Neural-network predictions for possibly hypothetical materials:

monoclinic MnTeS$_{4}$ (P2/m, No. 10) by ML-r2SCAN+rVV10 → E$_{form}$ -0.3 eV atom⁻¹
Ca3PdTi3Si2 (P-62m) by ML-r²SCAN → E$_{form}$ -0.4 eV atom⁻¹